Surrogate-model predictions

Crystal & Theory & Remark & Work of separation [J/m²] \\
\hline
Fd-3m NdMg2(100) on Pca21 PtGeSe(100) & surrogate r2SCAN+rVV10 & this method failed a lab check: work of separation & 2.56 \\
Pnnm CuSe2(010) on P63/mmc BaAgSb(10-10) & surrogate r2SCAN+rVV10 & this method failed a lab check: work of separation & 0.96 \\
Im-3m Ir3Ge7(100) on P4/mmm CoPt(001) & surrogate r2SCAN+rVV10 & - & 3.69 \\
Al(100) [Fm-3m] grown on NiS(02-21) [R3m] & surrogate r2SCAN+rVV10 & - & 2.02 \\
Pnma Co2Si(101) on P63mc InN(10-10) & surrogate r2SCAN+rVV10 & this method failed a lab check: work of separation & 2.74 \\
Cr2AlC(10-10) [P6_3/mmc] grown on MnO2(100) [P4_2/mnm] & surrogate r2SCAN+rVV10 & this method failed a lab check: work of separation & 2.22 \\
NbB2(10-11) [P6/mmm] grown on VN(100) [Fm-3m] & surrogate r2SCAN+rVV10 & - & 2.04 \\
YP(100) [Fm-3m] grown on LaRu2(111) [Fd-3m] & surrogate r2SCAN+rVV10 & - & 1.6 \\
Cu(001) on MgAl2O4(001) (spinel structure) & surrogate r2SCAN+rVV10 & this method failed a lab check: a work of adhesion's change between two substrates & 0.78 \\
CrB4(001) [Pnnm] grown on NdAlO3(0001) [R-3c] & surrogate r2SCAN+rVV10 & this method failed a lab check: work of separation & 1.79 \\
Co2Si(001) [Pnma] grown on MnO2(110) [P4_2/mnm] & surrogate r2SCAN+rVV10 & this method failed a lab check: work of separation & 2.2 \\
Fd-3m LaRh2(100) on P63/mmc Sr(0001) & surrogate r2SCAN+rVV10 & - & 2 \\
P63/mmc Ru(10-10) on P21212 Pd7Se4(110) & surrogate r2SCAN+rVV10 & - & 3.37 \\
AuZn(111) [Pm-3m] grown on PbTiO3(110) [Pm-3m] & surrogate r2SCAN+rVV10 & this method failed a lab check: work of separation & 1.16 \\
Mo2GaC(0001) [P6_3/mmc] grown on ErMg(111) [Pm-3m] & surrogate r2SCAN+rVV10 & - & 3.74 \\
Pm-3m MgAu(110) on Pm-3m LaSn3(100) & surrogate r2SCAN+rVV10 & - & 1.54 \\